# Values estimated by a neural network for materials that may not exist (not calculations)

We ran ML-r²SCAN shifted to the HSE06 gap on Na2GeS3 (Cmc2_1) and found that its estimated absorption threshold measured from the band-gap energy is 0.21 eV.

We ran ML-r²SCAN shifted to the HSE06 gap on LaCaSbO (P4/nmm) and found that its estimated absorption threshold measured from the band-gap energy is 0.45 eV.

When RaMgSi12Sn4Ge3 (P4/nmm) is calculated with ML-r²SCAN shifted to the HSE06 gap, the estimated absorption threshold measured from the band-gap energy is 0.59 eV.

We ran ML-r²SCAN shifted to the HSE06 gap on NaCuPS3 (C2/m) and found that its estimated absorption threshold measured from the band-gap energy is 0.26 eV.

When CsCu3SeTe (Pbcm) is calculated with ML-r²SCAN+rVV10 shifted to the HSE06 gap, the estimated absorption threshold measured from the band-gap energy is 0.16 eV.

We ran ML-r²SCAN+rVV10 shifted to the HSE06 gap on HfZn6Br7Cl9 (R-3) and found that its estimated absorption threshold measured from the band-gap energy is 0.10 eV.

When RbAg2IBr2 (P2_1/m) is calculated with ML-r²SCAN+rVV10 shifted to the HSE06 gap, the estimated absorption threshold measured from the band-gap energy is 0.10 eV.

When C12H11FePO5Mo (P-1) is calculated with ML-r²SCAN+rVV10 shifted to the HSE06 gap, the estimated absorption threshold measured from the band-gap energy is 0.03 eV.

We ran ML-r²SCAN shifted to the HSE06 gap on Sr2(HF)2(HF2)2(AsF6)F (P4_122) and found that its estimated absorption threshold measured from the band-gap energy is 0.36 eV.

We ran ML-r²SCAN shifted to the HSE06 gap on La4Cr4H3F21 (R-3m) and found that its estimated absorption threshold measured from the band-gap energy is 0.16 eV.

We ran ML-r²SCAN+rVV10 shifted to the HSE06 gap on C9H11Ag2N15 (P-1) and found that its estimated absorption threshold measured from the band-gap energy is 0.09 eV.

We ran ML-r²SCAN+rVV10 shifted to the HSE06 gap on CaGeO2 (Pm) and found that its estimated absorption threshold measured from the band-gap energy is 0.12 eV.

We ran ML-r²SCAN shifted to the HSE06 gap on La2HfZnIn4Se10 (P2_1) and found that its estimated absorption threshold measured from the band-gap energy is 0.34 eV.

When Ba2ScZn5Ga3W2O19 (C2) is calculated with ML-r²SCAN shifted to the HSE06 gap, the estimated absorption threshold measured from the band-gap energy is 0.20 eV.

We ran ML-r²SCAN+rVV10 shifted to the HSE06 gap on AgZnBeAlTe4 (P222) and found that its estimated absorption threshold measured from the band-gap energy is 0.17 eV.

When Sr3Sb2S7 (C2/c) is calculated with ML-r²SCAN+rVV10 shifted to the HSE06 gap, the estimated absorption threshold measured from the band-gap energy is 0.11 eV.